Predictions of a model fitted to DFT for materials that may not exist (not simulated directly).

crystal	space group	method	remark	result
cubic AgTe2 (silver telluride)	Fd-3m, #227	ML-r²SCAN	-	heat of formation 0.03 eV per atom
amorphous Ta52Sr23Ti18Hf7 oxide	-	ML-r2SCAN+rVV10	a learned potential made the glass	modulus of elasticity 86 GPa